Machine-learning estimates, not calculations

Compound & Theory & Remark & Result \\
\hline
fcc Al(111) covered by tetragonal Ta$_{2}$Se(001) & ML-estimated r²SCAN+rVV10 & - & interface separation energy 0.57 J/m² \\
cubic ZrC(100) covered by cubic YH$_{2}$(111) & ML-estimated r²SCAN+rVV10 & - & interface separation energy 2.04 J/m² \\
Au(001) on CeO2(110) (fluorite structure) & ML-estimated r²SCAN+rVV10 & this method failed a lab check: a work of adhesion's change between two substrates & work of interfacial separation per unit area 0.92 J/m² \\
cubic TbHg(100) covered by Heusler Co$_{2}$MnGe(100) & ML-estimated r²SCAN+rVV10 & - & interface separation energy 3.77 J/m² \\
La(001) on C-ended WC(0001) (tungsten carbide structure) & ML-estimated r²SCAN+rVV10 & this method has passed no lab check, and failed one on pairs that react & work of interfacial separation per unit area 5.26 J/m² \\
rhombohedral Bi$_{4}$Te$_{3}$(01$\bar{1}$5) covered by hexagonal BN(0001) & ML-estimated r²SCAN+rVV10 & - & interface separation energy 0.27 J/m² \\
Be(0001)/HfSi$_{2}$(111) (C49 type) & ML-estimated r²SCAN+rVV10 & this method has passed no lab check, and failed one on pairs that react & work of interfacial separation per unit area 2.23 J/m² \\
I4/mmm MoSi2(001) on Pm-3m MgAg(100) & ML-estimated r²SCAN+rVV10 & - & interface separation energy 2.76 J/m² \\